Estimates, from a fitted model

For each compound: ML-estimated Young's modulus [GPa]; ML-estimated ΔH_f [eV/atom]
Mg5As8S17: 41.9 -0.66
Lu6Pt23: 221 -0.79
LiBH7CN6: 28.6 -0.33
Na9ZnFe3CoF22: 62 -2.79
NiRhFe: 200 -0.12
Nb0.6Mn2.4: 212 -0.11
Sc3VO7: 178 -3.43
Ti0.54Ta0.22Nb0.24N0.95O0.05: 426 -1.58
Ba0.95Sc0.05 (Im-3m): 13.4 0.00
Au3V5: 160 -0.08
W0.88Mo0.12C: 647 -0.22
Yb2Gd2Er2Ge6O21 (C2/m): 154 -2.89
SiCMo: 388 -0.27
LiNi3: 150 -0.08
I0.08Ta0.92Fe2: 260 -0.16
La3Si2: 78 -0.74
Hf0.9Ti0.1B2: 544 -1.10
Ti0.252Hf0.108Ta0.43V0.21C: 483 -0.79
Br2O3: 26.7 -0.04
Nb0.8Mn2.2: 211 -0.14
Mo5Si4: 334 -0.41
CdP: 79 -0.17
Au0.99Al0.01: 70 0.01
Y6MgAl7Fe2Si4: 156 -0.65
Gd2BaAl2O7: 227 -3.62
Yb2Tl2P2O11: 129 -2.57
KMnH6N2: 35.6 -0.29
Gd2Rh3: 103 -0.69
CrAsO4 (I-4): 152 -1.82
Ta0.03V0.97C: 456 -0.55
Eu0.7Mg0.3O0.96: 161 -3.14
La0.99Ho0.01Ni5: 161 -0.27